compound & space group & method & estimated band gap [eV] \\
\hline
FeLa₂Ge & P2₁/m, no. 11 & ML-hybrid DFT (HSE06) & 0.00 \\
MgCd2TeSe2 & I-4m2 & ML-hybrid DFT (HSE06) & 1.87 \\
MgLi₄N₂ & R3̄m, no. 166 & ML-hybrid DFT (HSE06) & 2.66 \\
trifluoroamine oxide & Cc, no. 9 & ML-hybrid DFT (HSE06) & 7.69 \\